Properties predicted by machine learning for known or invented materials:

When P63/mmc Ti2AlN(0001) on F-43m AlP(110), fit 2 is calculated with ML-r2SCAN+rVV10 with HSE06 band edges (remark: this method failed a lab check), the E$_c$ − E$_F$ at the interface is 0.42 eV. We ran ML-r2SCAN+rVV10 with HSE06 band edges on MoP$_2$(010) [Cmc2$_1$]/SrSiO$_3$(10-1) [C2/c] (remark: this method failed a lab check) and found that its E$_c$ − E$_F$ at the interface is 2.24 eV. We ran ML-r2SCAN+rVV10 with HSE06 band edges on LaSb(100) [Fm-3m]/MoS$_2$(0001) [R3m] (remark: this method failed a lab check) and found that its E$_c$ − E$_F$ at the interface is 0.28 eV. When Bi(01-12) [R-3m]/Mg$_3$NF$_3$(100) [Pm-3m] is calculated with ML-r2SCAN+rVV10 with HSE06 band edges (remark: this method failed a lab check), the E$_c$ − E$_F$ at the interface is 2.91 eV. We ran ML-r2SCAN+rVV10 with HSE06 band edges on CoSi$_2$(110) [Fm-3m]/PbCl$_2$(001) [Pnma] (remark: this method failed a lab check) and found that its E$_c$ − E$_F$ at the interface is 1.46 eV. When P-3m1 Ta2C(0001) on I41/amd ThCl4(101) is calculated with ML-r2SCAN+rVV10 with HSE06 band edges (remark: this method failed a lab check), the E$_c$ − E$_F$ at the interface is 1.09 eV. When TiRe(100) [Pm-3m]/LaAlO$_3$(110) [Pm-3m] is calculated with ML-r2SCAN+rVV10 with HSE06 band edges (remark: this method failed a lab check), the E$_c$ − E$_F$ at the interface is 0.87 eV. When TiSi$_2$(021) [Cmcm]/HfO$_2$(111) [Fm-3m] is calculated with ML-r2SCAN+rVV10 with HSE06 band edges (remark: this method failed a lab check), the E$_c$ − E$_F$ at the interface is 1.49 eV. When W$_2$C(010) [Pbcn]/MoS$_2$(0001) [P6$_3$/mmc], coincidence cell 2 is calculated with ML-r2SCAN+rVV10 with HSE06 band edges (remark: this method failed a lab check), the E$_c$ − E$_F$ at the interface is 0.59 eV. When Dy(10-10) [P6$_3$/mmc]/Sc$_2$Se$_3$(001) [Fddd] is calculated with ML-r2SCAN+rVV10 with HSE06 band edges (remark: this method failed a lab check; 4f levels left out), the E$_c$ − E$_F$ at the interface is 0.08 eV. We ran ML-r2SCAN+rVV10 with HSE06 band edges on TiTe$_2$(0001) [P-3m1]/CaH$_2$(100) [Pnma] (remark: this method failed a lab check) and found that its E$_c$ − E$_F$ at the interface is 2.99 eV. We ran ML-r2SCAN+rVV10 with HSE06 band edges on TaN(11-20) [P-6m2]/TeO$_2$(101) [P4$_1$2$_1$2] (remark: this method failed a lab check) and found that its E$_c$ − E$_F$ at the interface is 1.45 eV. When TaN(10-11) [P-62m]/NiFe$_2$O$_4$(100) [Imma] [spinel (110)] is calculated with ML-r2SCAN+rVV10 with HSE06 band edges (remark: this method failed a lab check), the E$_c$ − E$_F$ at the interface is 1.03 eV. We ran ML-r2SCAN+rVV10 with HSE06 band edges on TaO$_2$(100) [P4$_2$/mnm]/C(111) [Fd-3m], coincidence cell 2 (remark: this method failed a lab check) and found that its E$_c$ − E$_F$ at the interface is 4.10 eV. We ran ML-r2SCAN+rVV10 with HSE06 band edges on PrPt$_2$(100) [Fd-3m]/LaBr$_3$(10-11) [P6$_3$/m] (remark: this method failed a lab check; 4f levels left out) and found that its E$_c$ − E$_F$ at the interface is 1.23 eV. When Ta$_2$Se$_3$(10-1) [P2$_1$/m]/Lu$_2$O$_3$(110) [Ia-3] is calculated with ML-r2SCAN+rVV10 with HSE06 band edges (remark: this method failed a lab check), the E$_c$ − E$_F$ at the interface is 2.73 eV. When Cu(100) [Fm-3m]/Ba$_2$ZrO$_4$(001) [I4/mmm] is calculated with ML-r2SCAN+rVV10 with HSE06 band edges (remark: this method failed a lab check), the E$_c$ − E$_F$ at the interface is 1.43 eV. When I4/mmm WSi2(001) on F-43m GaP(110) is calculated with ML-r2SCAN+rVV10 with HSE06 band edges (remark: this method failed a lab check), the E$_c$ − E$_F$ at the interface is 1.29 eV. When P63/mmc Mg(0001) on Im-3 IrSb3(110) is calculated with ML-r2SCAN+rVV10 with HSE06 band edges (remark: this method failed a lab check), the E$_c$ − E$_F$ at the interface is 0.73 eV. We ran ML-r2SCAN+rVV10 with HSE06 band edges on Cmce Ga(001) on C2 BaTi2O5(001) (remark: this method failed a lab check) and found that its E$_c$ − E$_F$ at the interface is 0.44 eV. We ran ML-r2SCAN+rVV10 with HSE06 band edges on P-62m TaN(11-20) on Fm-3m Li2Se(111), fit 2 (remark: this method failed a lab check) and found that its E$_c$ − E$_F$ at the interface is 3.41 eV. We ran ML-r2SCAN+rVV10 with HSE06 band edges on SrMg(111) [Pm-3m]/Bi$_2$Al$_4$O$_9$(010) [Pbam] (remark: this method failed a lab check) and found that its E$_c$ − E$_F$ at the interface is 0.37 eV. We ran ML-r2SCAN+rVV10 with HSE06 band edges on YIr$_2$(100) [Fd-3m]/ZrSiO$_4$(110) [I4$_1$/amd] (remark: this method failed a lab check) and found that its E$_c$ − E$_F$ at the interface is 1.75 eV. When Y$_3$Ge$_5$(001) [Fdd2]/RbHgF$_3$(100) [Pm-3m] is calculated with ML-r2SCAN+rVV10 with HSE06 band edges (remark: this method failed a lab check), the E$_c$ − E$_F$ at the interface is -0.18 eV.